the PbGe₀.₇₅Ti₀.₂₅O₃/calcium hafnate heterojunction grown on La₀.₅Bi₀.₅AlO₃(001) was studied in an ML model of a dielectric-dependent hybrid+SOC (remark: this method failed a lab check), where its hole barrier from the first layer into the second layer equals 1.2 eV. the BiLu₀.₅Sc₀.₅O₃/lead titanate heterojunction grown on SrTiO₃(001) was studied in an ML model of a dielectric-dependent hybrid+SOC (remark: this method failed a lab check), where its hole barrier from the first layer into the second layer equals -0.1 eV. Within an ML model of a dielectric-dependent hybrid+SOC, the β-Ga₁.₅Al₀.₅O₃/β-Al₀.₂₅In₀.₂₅Ga₁.₅O₃ heterojunction grown on β-AlIn₀.₅Ga₀.₅O₃(−201) (remark: this method failed a lab check) is found to have a hole barrier from the first layer into the second layer of -0.1 eV. the β-Ga₂O₃/β-Ga₀.₅Al₁.₅O₃ heterojunction grown on β-YGaO₃(001) was studied in an ML model of a dielectric-dependent hybrid+SOC (remark: this method failed a lab check), where its hole barrier from the first layer into the second layer equals 0.2 eV. Within an ML model of a dielectric-dependent hybrid+SOC, the potassium tantalate/Ba₀.₅Sr₀.₅Hf₀.₂₅Ti₀.₇₅O₃ heterojunction grown on SrTiO₃(001) (remark: this method failed a lab check) is found to have a hole barrier from the first layer into the second layer of -0.3 eV. the β-In₀.₅Al₁.₅O₃/β-In₀.₂₅Al₀.₇₅GaO₃ heterojunction grown on β-Al₀.₇₅Ga₁.₂₅O₃(−201) was studied in an ML model of a dielectric-dependent hybrid+SOC (remark: this method failed a lab check), where its hole barrier from the first layer into the second layer equals -0.1 eV. the lead titanate/silver niobate heterojunction grown on SrTiO₃(001) was studied in an ML model of a dielectric-dependent hybrid+SOC (remark: this method failed a lab check), where its hole barrier from the first layer into the second layer equals 0.3 eV. SrZr0.5Ti0.5O3/LaScO3 on BaHf0.25Ti0.75O3(001) was studied in an ML model of a dielectric-dependent hybrid+SOC (remark: this method failed a lab check), where its hole barrier from the first layer into the second layer equals -0.2 eV. Within an ML model of a dielectric-dependent hybrid+SOC, LaScO3/Sr0.5Pb0.5Zr0.75Ti0.25O3 on GdScO3(001) (remark: this method failed a lab check) is found to have a hole barrier from the first layer into the second layer of -0.9 eV. the β-Ga₁.₂₅Al₀.₇₅O₃/β-Al₀.₅In₀.₂₅Ga₁.₂₅O₃ heterojunction grown on β-Ga₂O₃(−201) was studied in an ML model of a dielectric-dependent hybrid+SOC (remark: this method failed a lab check), where its hole barrier from the first layer into the second layer equals -0.3 eV. the LaSc₀.₇₅Al₀.₂₅O₃/strontium stannate heterojunction grown on SrZr₀.₇₅Sn₀.₂₅O₃(001) was studied in an ML model of a dielectric-dependent hybrid+SOC (remark: this method failed a lab check), where its hole barrier from the first layer into the second layer equals 0.6 eV. the Y₀.₅La₀.₅ScO₃/barium zirconate heterojunction grown on NaNbO₃(001) was studied in an ML model of a dielectric-dependent hybrid+SOC (remark: this method failed a lab check), where its hole barrier from the first layer into the second layer equals 0.4 eV.